Surrogate-model predictions

formula; method; remark; ideal work of separation [J/m2]
palmierite-type Sr3V2O8 (01-12)/rhombohedral ZnSnF6 (01-12) interface; ML-estimated r2SCAN+rVV10; -; 0.85
P-3m1 Co2AlSi2(0001) on Pm-3m SrHg(100); ML-estimated r2SCAN+rVV10; -; 2.3
orthorhombic Pd3B (001)/cubic ZrB12 (100) interface; ML-estimated r2SCAN+rVV10; -; 3.27
tetragonal Zr3Te (100)/cubic ScSb (100) interface; ML-estimated r2SCAN+rVV10; -; 1.71
body-centered tetragonal In (110)/CaFe2O4-type SrY2O4 (001) interface; ML-estimated r2SCAN+rVV10; this method failed a lab check: work of separation; 0.92
hexagonal CdS (0001)B/rhombohedral RbHoSe2 (0001) interface; ML-estimated r2SCAN+rVV10; -; 0.57
Fm-3m Pb(110) on I4/mmm NbGa3(001); ML-estimated r2SCAN+rVV10; -; 1.6
orthorhombic IrGe (011)/wurtzite-derived Zn2PN3 (100) interface; ML-estimated r2SCAN+rVV10; this method failed a lab check: work of separation; 1.64
hexagonal Y5Ge3 (10-10)/bcc Ta (100) interface; ML-estimated r2SCAN+rVV10; -; 3.06
cubic ZrB12 (110)/CsCl-type NdZn (110) interface; ML-estimated r2SCAN+rVV10; -; 3.4
Pn-3m SiC2N4(111) on P-3m1 CaO2H2(0001); ML-estimated r2SCAN+rVV10; -; 0.92
rhombohedral Sr2NBr (0001)/cubic ZnSe (110) interface; ML-estimated r2SCAN+rVV10; -; 0.38